# Output of a DFT surrogate for possibly hypothetical materials

With ML-r2SCAN, we obtain for Sc3Sn (space group #221) a transverse sound velocity of 3.1 km s⁻¹. With ML-r2SCAN+rVV10, we obtain for La3AlPt6O10 (space group #128) a transverse sound velocity of 2.2 km s⁻¹. With ML-r2SCAN, we obtain for CaHf2MgZn2Au2 (space group #216) a transverse sound velocity of 1.9 km s⁻¹. With ML-r2SCAN, we obtain for NpPa2Ni3Ag12 (space group #216) a transverse sound velocity of 1.8 km s⁻¹. Calculations on Sc4CoNi (space group #15) with ML-r2SCAN yield a transverse sound velocity of 2.1 km s⁻¹. Calculations on CaMgSiS4 (space group P21/m) with ML-r2SCAN yield a transverse sound velocity of 3.1 km s⁻¹. Calculations on lutetium niobate (LuNbO4) (space group #15) with ML-r2SCAN yield a transverse sound velocity of 3.0 km s⁻¹. Calculations on Zr6C3O2 (space group #12) with ML-r2SCAN yield a transverse sound velocity of 4.2 km s⁻¹. With ML-r2SCAN+U, we obtain for Ba2MoS4 (space group #164) a transverse sound velocity of 2.0 km s⁻¹. With ML-r2SCAN, we obtain for fergusonite-type neodymium tantalate a transverse sound velocity of 2.8 km s⁻¹. With ML-r2SCAN, we obtain for Ta8Pb3C2O8 (space group #65) a transverse sound velocity of 2.2 km s⁻¹. With ML-r2SCAN, we obtain for Y15Ti2Pt4 (space group C2/m) a transverse sound velocity of 2.0 km s⁻¹.